# ML estimates (not simulated directly)

At the ML-r2SCAN+U and PBEsol+U level, monoclinic BaCa₃Mn₄O₁₂ in P2₁/c shows a static dielectric constant of 56. According to ML-r2SCAN meta-GGA, a SrZr/ZrO₂ gate stack (remark: a learned potential made the glass; this method failed a lab check) has an effective work function of 3.6 eV. According to an ML model of a dielectric-dependent hybrid + SOC, the PbGe₀.₅Zr₀.₅O₃/NaSbO₃ heterojunction, coherently strained to (001)-oriented GdScO₃ (remark: this method failed a lab check) has a hole barrier from the first layer into the second of 1.4 eV. According to ML-r2SCAN+rVV10 with HSE06 band edges, the Ni(111)/BN(110) (zinc blende structure) interface has an electron barrier of 3.1 eV.